Source of all values: a machine-learned model estimating the named method's output, not calculations or measurements. Some random noise has been added.

ML-HSE06 predicts the association energy (neutral pair from neutral constituents, positive if bound) for Ti on C's site next to interstitial Cr in C (Fd-3m) to be 3.5 eV.
ML-r2SCAN+rVV10 predicts the work of separation (relaxed, with the impurity staying on whichever surface gives the lower energy) for the interface between Ag(111) and IrO2(100) containing 4.2 boron atoms per square nanometre (remark: this method has passed no lab check, and failed one on pairs that react) to be about 0.7 J/m2.
Checked the ML-HSE06 E_bind for neutral pair from neutral constituents (energy released on pairing) for the (V(In) + Na(Zn)) complex in InGaZnO4 (P2/m, no. 10, atomically ordered alloy) and got -0.20 eV.
The ML-r2SCAN+rVV10 film-substrate work of separation (including relaxation, with the impurity remaining on the surface where it is more stable) for the Co(0001)/Al-ended V2AlC(0001) interface after the addition of 9.9 atoms/nm² of carbon (remark: this method has passed no lab check, and failed one on pairs that react) is about 2.6 J/m2.
With ML-HSE06, the binding energy Eb (energy released on pairing) for neutral defects for bismuth at the oxygen position next to lanthanum at the yttrium position in cubic Y2O3 is -0.27 eV.
ML-HSE06 E_bind for neutral pair from neutral constituents (positive means attraction) for Zr at an interstitial site next to an O interstitial (Zrᵢ–Oᵢ) in antiferrodistortive SrTiO₃: 3.7 eV.
If ML-HSE06 is used for diamond cubic Si (Fd-3m) containing platinum at an interstitial site attached to a dopant-vacancy complex of composition SeV, the resulting trapping energy (energy released when the neutral cluster binds one more neutral interstitial) is about 4.48 eV.
Within ML-r2SCAN, the segregation energy per atom (most stable interface position minus a position inside the semiconductor) for germanium occupying one Si site at the junction of WGe2 (MoSi2 type) and Si(111) (remark: an idealized interface) comes to 0.0 eV.
Evaluating the binding energy (positive if they attract) (between neutral defects) for As on Si's site next to Cr on Si's site in diamond cubic Si (Fd-3m) with ML-HSE06 gives 2.11 eV.
ML-HSE06 puts the binding energy (positive if they attract) (between neutral defects) for the In$_{Ge}$–Ni$_{i}$ center in diamond-cubic Ge (Fd-3m) at 1.1 eV.
Here the binding energy (energy released when two neutral defects form a neutral pair) for an empty Se lattice site next to an added scandium atom on top of the layer in single-layer WSe2 is given by ML-HSE06 as about 3.4 eV.
